Calculated results with some random noise added

GeO2 (space group P42/mnm), interstitial Si atom, q = +4, rutile | approximate HSE06 | diffusion barrier (along [0 0 1]) 0.79 eV
ZrSiO4 (space group I41/amd), migration of interstitial W, zircon-type, charge +2, unpaired electrons: 2 | approximate HSE06 (remark: If the spin changes on the way, to 0 unpaired electrons, the barrier in r2SCAN could be as low as 0.99 eV; If the spin changes on the way, to 0 unpaired electrons, the barrier in HSE06 could be as low as 1.05 eV) | migration barrier (along [0 0 1]) 0.79 eV
HfSiO4 (space group I41/amd), Sb migration by the interstitial mechanism, zircon-type, charge -1 | approximate HSE06 | migration barrier (along [0 0 1]) 0.62 eV
3C-SiC, interstitial Al atom, q = +3 | approximate r2SCAN | rate-limiting migration barrier (in all three dimensions) 3.22 eV